Predictions of a model fitted to DFT for materials that may not exist (not calculations).

[ML-r2SCAN and r2SCAN+rVV10] KLaS2 (potassium lanthanum sulfide) (#166): static permittivity = 11.6
[ML-r2SCAN] Ti2Zr6HfBa9O27 (#164): static permittivity = 74
[ML-r2SCAN] KAsF6 (potassium hexafluoroarsenate) (#148): static permittivity = 4.80
[ML-r2SCAN] Cd2GeSnN4 (I-4): static permittivity = 13.4
[ML-r2SCAN+U and HSE06] Ni2CuZnO4 (#166): static permittivity = 13.2
[ML-r2SCAN] AgBa2O3 (#57): static permittivity = 17.2
[ML-r2SCAN] Co2HgSe4 (#227): static permittivity = 19.0
[ML-r2SCAN and r2SCAN+rVV10] LaPS4 (#142): static permittivity = 9.8
[ML-r2SCAN] CuCd3Tl4F12 (#43): static permittivity = 18.8
[ML-r2SCAN] MnInCrS4 (P4122): static permittivity = 12.3
[ML-r2SCAN+U and HSE06] CdB4O7 (I41): static permittivity = 10.1
[ML-r2SCAN] Ga2BiPO6 (Cmc21): static permittivity = 16.4
[ML-r2SCAN] BeSi2As2 (#119): static permittivity = 10.9
[ML-r2SCAN] Ga2Sr3N4 (#52): static permittivity = 20.0
[ML-r2SCAN] CsBiMgSe3 (Cmcm): static permittivity = 30.2
[ML-r2SCAN+U and HSE06] Sr2PWO6 (#148): static permittivity = 19.2
[ML-r2SCAN and r2SCAN+rVV10] GaAlKCsTe4 (#8): static permittivity = 8.9
[ML-r2SCAN and r2SCAN+rVV10] AsS3 (P21/m): static permittivity = 7.2
[ML-r2SCAN] Ga3TePSe4 (#146): static permittivity = 10.8
[ML-r2SCAN+U and HSE06] NiFe2Ti3P6O24 (#146): static permittivity = 10.8
[ML-r2SCAN] Cu6Cd3Si10Te3S13 (#8): static permittivity = 10.5
[ML-r2SCAN+U and HSE06] Sr5MnO6 (C2/m): static permittivity = 29.6
[ML-r2SCAN] TaZrN3 (#8): static permittivity = 43.8
[ML-r2SCAN+U and HSE06] CrTlP2O7 (#14): static permittivity = 10.4
[ML-r2SCAN+U and HSE06] FeBa2O3F (#129): static permittivity = 16.7
[ML-r2SCAN, with HSE06's ε∞] TaZrPbTlO6 (#160): static permittivity = 108
[ML-r2SCANh] NpLa3O7 (#2): static permittivity = 20.3
[ML-r2SCAN] K3AlAs2 (Ibam): static permittivity = 11.4
[ML-r2SCAN, with HSE06's ε∞] WMo2Sn6O18 (#1): static permittivity = 17.5
[ML-r2SCAN+U and HSE06] CuSnO3 (copper(II) stannate) (#148): static permittivity = 8.9
[ML-r2SCAN+rVV10] CrBeRbS3 (#63): static permittivity = 9.7
[ML-r2SCAN and r2SCAN+rVV10] Ga4Sb3As (#186): static permittivity = 15.4